Machine-learning estimates (not calculations).

compound, symmetry, case, theory, remark, result
Bi–GaP(110) interface, -, -, ML-DFT-r2SCAN, -, specific interface energy γi 0.75 J/m^2
TiNbVO6, No. 102, -, "ML-HSE06, on the structure from r2SCAN", -, ε∞ 5.88
a-In21Se48S31, -, -, ML-DFT-r2SCAN, a learned potential made the glass, ε(0) 13.6
CrTeF, P4/nmm, (112) surface, ML-DFT-r2SCAN, -, E_vac − EF 4.82 eV